Rough figures, taken from calculations and perturbed at random

- Cu2O (Pn-3m), nitrogen replacing an oxygen atom: approximate HSE06 ε(0/-1) referenced to the valence band edge 0.36 eV